Neural-network predictions for known or invented materials (not simulated directly)

When the Ni–Ge antisite pair in tetragonal FeNi9Ge2 (space group P4/mmm, no. 123) (charge: 0) is calculated with ML-DFT (r2SCAN), the E_f (close antisite pair) is 0.57 eV. When the Zr–Zn antisite pair in cubic Zr3ZnN (space group Pm-3m, no. 221) (charge: 0) is calculated with ML-DFT (r2SCAN), the E_f (close antisite pair) is 2.67 eV.